Estimated by a model fitted to DFT

{"formula": "tetragonal Mo₅Si₃(100)/rock-salt LaBi(100) junction", "xc": "ML-r2SCAN+rVV10", "work of separation [J/m²]": 2.12}
{"formula": "cubic Cu₃Au(110)/cubic TiIr₃(100) junction", "xc": "ML-r2SCAN+rVV10", "work of separation [J/m²]": 4.35}
{"formula": "rhombohedral Bi(01-12)/tetragonal Hf₂Si(001) junction", "xc": "ML-r2SCAN+rVV10", "work of separation [J/m²]": 2.66}
{"formula": "CoAl(110) on NbO(110) (niobium monoxide structure)", "xc": "ML-r2SCAN+rVV10", "remark": "this method has passed no lab check, and failed one on pairs that react", "work of separation [J/m²]": 2.93}
{"formula": "hexagonal AuSn(10-10)/cubic AlAs(100) junction", "xc": "ML-r2SCAN+rVV10", "remark": "this method failed a lab check: work of separation", "work of separation [J/m²]": 1.49}
{"formula": "trigonal Ta₂C(01-11)/rhombohedral Zr₃O(10-11) junction", "xc": "ML-r2SCAN+rVV10", "work of separation [J/m²]": 3.16}
{"formula": "hexagonal Ti₃Se₄(10-10)/trigonal Nd₂O₂S(0001) junction", "xc": "ML-r2SCAN+rVV10", "remark": "this method failed a lab check: work of separation", "work of separation [J/m²]": 1.07}
{"formula": "cubic KBr(110)/ε-ZnO₂H₂(101) junction", "xc": "ML-r2SCAN+rVV10", "work of separation [J/m²]": 0.42}